1. Ge13Pt2 in P-1: ML-r2SCAN SOC-corrected cohesive energy 4.05 eV atom⁻¹
2. LaYRhB in Amm2: ML-r2SCAN SOC-corrected cohesive energy 5.37 eV atom⁻¹
3. Li2In2Te3O in C2: ML-r2SCAN+rVV10 SOC-corrected cohesive energy 3.23 eV atom⁻¹
4. RbTa2TlCl12 in P-1: ML-r2SCAN+rVV10 SOC-corrected cohesive energy 3.85 eV atom⁻¹
5. NbRuIrAu in Pmmm: ML-r2SCAN SOC-corrected cohesive energy 5.90 eV atom⁻¹
6. C18H20O8P2Ba in C2: ML-r2SCAN+rVV10 SOC-corrected cohesive energy 5.02 eV atom⁻¹
7. PbCo4Se8 in F-43m: ML-r2SCAN SOC-corrected cohesive energy 3.38 eV atom⁻¹
8. Sc4SSe in P21/m: ML-r2SCAN SOC-corrected cohesive energy 4.79 eV atom⁻¹
9. MnAg4Zn7 in P-1: ML-r2SCAN SOC-corrected cohesive energy 2.16 eV atom⁻¹
10. YbCoRu in Cm: ML-r2SCAN SOC-corrected cohesive energy 4.42 eV atom⁻¹
11. MgTaCo2 in P4/mmm: ML-r2SCAN SOC-corrected cohesive energy 4.70 eV atom⁻¹
12. Ni5Pt2 in C2/m: ML-r2SCAN SOC-corrected cohesive energy 4.80 eV atom⁻¹
13. Eu8Zr6Te6Ir3Se18 in C2/m: ML-r2SCAN+rVV10 SOC-corrected cohesive energy 4.87 eV atom⁻¹
14. Cs6Na2LiAl3F18 in C2: ML-r2SCAN SOC-corrected cohesive energy 4.57 eV atom⁻¹
15. YCdInTe3 in P21/m: ML-r2SCAN+rVV10 SOC-corrected cohesive energy 3.32 eV atom⁻¹
16. CoAgAl2 in P4/mmm: ML-r2SCAN SOC-corrected cohesive energy 4.01 eV atom⁻¹
17. Rb2Cd2O2S in C2/m: ML-r2SCAN+rVV10 SOC-corrected cohesive energy 3.05 eV atom⁻¹
18. SnSF2 in P3121: ML-r2SCAN+rVV10 SOC-corrected cohesive energy 3.76 eV atom⁻¹
19. Mg2SiTe4 in P-42m: ML-r2SCAN+rVV10 SOC-corrected cohesive energy 3.04 eV atom⁻¹
20. Ag2Ta3S6 in P63/mmc: ML-r2SCAN SOC-corrected cohesive energy 5.19 eV atom⁻¹
21. AlInHgSb in R-3m: ML-r2SCAN SOC-corrected cohesive energy 2.25 eV atom⁻¹
22. Ca2GaSbO6 in P21/c: ML-r2SCAN SOC-corrected cohesive energy 5.12 eV atom⁻¹
23. Nb3GeBC in I4/mmm: ML-r2SCAN SOC-corrected cohesive energy 6.71 eV atom⁻¹
24. La5I2Bi2 in Cmce: ML-r2SCAN+rVV10 SOC-corrected cohesive energy 4.23 eV atom⁻¹
25. Ca2IrPtIn4 in P2/m: ML-r2SCAN SOC-corrected cohesive energy 3.70 eV atom⁻¹
26. Hf2TiPd3 in Cmmm: ML-r2SCAN SOC-corrected cohesive energy 5.44 eV atom⁻¹
27. Rb3La3ZrS8 in R-3m: ML-r2SCAN+rVV10 SOC-corrected cohesive energy 5.12 eV atom⁻¹
28. Ba4SbMoPt2O12 in P4/mmm: ML-r2SCAN SOC-corrected cohesive energy 5.18 eV atom⁻¹
29. Rb6CaCl8 in Fm-3m: ML-r2SCAN+rVV10 SOC-corrected cohesive energy 3.53 eV atom⁻¹
30. CaNbZn4 in F-43m: ML-r2SCAN SOC-corrected cohesive energy 2.52 eV atom⁻¹
31. SrIn3P in I4mm: ML-r2SCAN SOC-corrected cohesive energy 2.87 eV atom⁻¹
32. Hf2RuAu3 in P4mm: ML-r2SCAN SOC-corrected cohesive energy 5.40 eV atom⁻¹